Estimates, from a fitted model

Table. ML-estimated bulk modulus [gigapascals].
Li2Tm3Ge3, 75
Dy2CaAl2O7 (I4/mmm), 184
rhombohedral NiGeS₃ (R-3), 37.5
Ni₃As, 177
orthorhombic LiSc₀.₉₉₅Cr₀.₀₀₅GeO₄ (Pnma), 116
LaMn₀.₆₁Ga₀.₃₉O₃, 159
tetragonal ZrSiAg (P4/nmm), 129
Zn₅Nd₂Ge, 76